Machine-learning estimates, not calculations

Hf_Si–Sr_Si in diamond cubic Si (Fd-3m, cubic) was studied in surrogate HSE06, where its E_bind for neutral pair from neutral constituents (energy released on pairing) equals 0.82 eV. Within ML-estimated HSE06, Sc on Zr's site next to Zn on Zr's site in monoclinic ZrO2 (P21/c) is found to have an E_bind for Fermi energy at the conduction band edge (energy released on pairing) of -0.25 eV. Y_Si–Zr_Si in β-Si3N4 (P6_3/m, hexagonal) was studied in ML-HSE06, where its E_bind for Fermi energy at mid-gap (energy released on pairing) equals 0.04 eV. Within surrogate HSE06, B_Hf–N_i in polar orthorhombic HfO2 (Pca2_1, orthorhombic) is found to have an E_bind for Fermi energy at mid-gap (energy released on pairing) of 0.96 eV. Within ML-HSE06, a vacancy of O next to interstitial Mn in MgO (Fm-3m) is found to have an E_bind for v_O^+2 + Mn_i^+3 → (v_O–Mn_i)^+5 (energy released on pairing) of -1.99 eV. Within ML-predicted HSE06, Sn_Ga–Cl_i in wurtzite GaN (P6_3mc, hexagonal) is found to have an E_bind for Sn_Ga^+1 + Cl_i^-1 → (Sn_Ga–Cl_i)^0 (energy released on pairing) of 0.6 eV. Li on Si's site next to interstitial F in α-quartz SiO2 (P3221) was studied in estimated HSE06, where its E_bind for neutral pair from neutral constituents (energy released on pairing) equals 2.45 eV. Cl_O–Cu_i in tetragonal SrTiO3 (I4/mcm, tetragonal) was studied in ML-predicted HSE06, where its E_bind for Fermi energy at the conduction band edge (energy released on pairing) equals -0.02 eV.